Machine-learning estimates, not calculations

At the estimated hybrid DFT (HSE06) level, a Re–Si defect pair (Re_Al–Si_Al) in theta-Al₂O₃ shows a binding energy (positive if they attract) (Re_Al(+2) + Si_Al(+1) → Re_Al–Si_Al(+3)) of -0.98 eV.
According to ML-predicted DFT (r2SCAN), migration of the Te interstitial in wurtzite AlN (net charge 0) has a migration barrier of 1.44 eV.
At the ML-DFT (r2SCAN) level, Re migration by the interstitial mechanism in In2O3 (Ia-3) (bixbyite, charge +5) shows a migration barrier of 1.75 eV.
At the ML-predicted hybrid DFT (HSE06) level, a Mn–Cl defect pair (Mn_Ga–Clᵢ) in wurtzite GaN (P6₃mc, No. 186) shows a binding energy (positive if they attract) (between neutral defects) of 2.13 eV.
According to ML-estimated hybrid DFT (HSE06), a Bi–Si defect pair (Bi_C–Si_C) in 4H-SiC has a binding energy (positive if they attract) (Bi_C(+1) + Si_C(+1) → Bi_C–Si_C(+2)) of 0.16 eV.
According to ML-estimated hybrid DFT (HSE06), Lu on Hf's site next to Sr on Hf's site in HfO2 (Pca21) (remark: shallow levels aren't counted) has a transition level above valence band (0/-1) of 0.89 eV.
At the ML-predicted hybrid DFT (HSE06) level, a F–Co defect pair (F_O–Coᵢ) in rutile TiO₂ (P4₂/mnm, No. 136) (remark: shallow levels aren't counted) shows a transition level above valence band (+4/+3) of 0.92 eV.
According to ML-hybrid DFT (HSE06), As on O's site next to Ga on Zr's site in HfZrO4 (Pc) (an ordered alloy) (remark: shallow levels aren't counted) has a transition level above valence band (+4/+2) of 2.09 eV.
At the ML-estimated hybrid DFT (HSE06) level, an As–Na defect pair (As_Si–Naᵢ) in alpha-quartz SiO₂ (P3₂21, No. 154) shows a binding energy (positive if they attract) (Fermi level at the valence band's top) of -1.27 eV.
At the ML-predicted hybrid DFT (HSE06) level, a N–Cl defect pair (N_C–Clᵢ) in C (Fd3̄m, No. 227) (remark: shallow levels aren't counted) shows a transition level below conduction band (0/-1) of 0.2 eV.
According to estimated hybrid DFT (HSE06), a S–vacancy defect pair (S_O–V_O) in baddeleyite (ZrO₂) has a binding energy (positive if they attract) (S_O(0) + v_O(0) → S_O–v_O(0)) of 0.26 eV.
According to ML-estimated hybrid DFT (HSE06), a Zn–K defect pair (Zn_La–Kᵢ) in A-type La₂O₃ (remark: shallow levels aren't counted) has a transition level above valence band (0/-2) of 4.65 eV.